Estimated by a model fitted to DFT

According to ML-DFT-HSE06, the P–Ni complex (P_{Si}–Ni_{i}) in 3C-carborundum has a binding energy (positive if they attract) (P_Si(+1) + Ni_i(+1) → P_Si–Ni_i(+2)) of -0.53 eV.
At the ML-DFT-HSE06 level, the C–Ti complex (C_{Al}–Ti_{Al}) in θ-aluminium oxide shows a binding energy (positive if they attract) (C_Al(-1) + Ti_Al(0) → C_Al–Ti_Al(-1)) of 0.81 eV.
At the ML-DFT-HSE06 level, the Ni–Zn complex (Ni_{Ga}–Zn_{Ga}) in β-gallia shows a binding energy (positive if they attract) (Ni_Ga(0) + Zn_Ga(-1) → Ni_Ga–Zn_Ga(-1)) of 0.13 eV.
At the estimated DFT-HSE06 level, the Al–Cu complex (Al_{Hf}–Cu_{Hf}) in monoclinic hafnium dioxide (remark: shallow levels aren't counted) shows a transition level above valence band (-2/-3) of 2.38 eV.
According to ML-predicted DFT-HSE06, O on Si's site next to Pd on Si's site in diamond cubic Si (space group Fd-3m) (remark: shallow levels aren't counted) has a transition level above valence band (+1/0) of 0.44 eV.
According to ML-estimated DFT-HSE06, the Mg–Si complex (Mg_{Sn}–Si_{Sn}) in cassiterite (stannic oxide) has a binding energy (positive if they attract) (Mg_Sn(-2) + Si_Sn(0) → Mg_Sn–Si_Sn(-2)) of 0.27 eV.
According to ML-DFT-r2SCAN, V_{La}-mediated Nb_{La} diffusion in hexagonal lanthanum(III) oxide (singly negative) has a migration barrier of 2.04 eV.
At the ML-estimated DFT-HSE06 level, the P–Sn complex (P_{Al}–Sn_{Al}) in wurtzite aluminium nitride (space group P63mc) shows a binding energy (positive if they attract) (P_Al(-2) + Sn_Al(-1) → P_Al–Sn_Al(-3)) of 0.54 eV.
At the estimated DFT-HSE06 level, the Ca–Co complex (Ca_{In}–Co_{i}) in c-indium sesquioxide shows a binding energy (positive if they attract) (between neutral defects) of 2.68 eV.
According to ML-estimated DFT-HSE06, the Na–Sr complex (Na_{Hf}–Sr_{Hf}) in hafnium zirconate (space group Pc) (an ordered alloy) has a binding energy (positive if they attract) (Na_Hf(0) + Sr_Hf(0) → Na_Hf–Sr_Hf(0)) of 1.08 eV.
At the surrogate DFT-HSE06 level, the vacancy–Cu complex (V_{Si}–Cu_{i}) in α-quartz silicon dioxide (space group P3221) shows a binding energy (positive if they attract) (v_Si(-2) + Cu_i(+1) → v_Si–Cu_i(-1)) of 5.23 eV.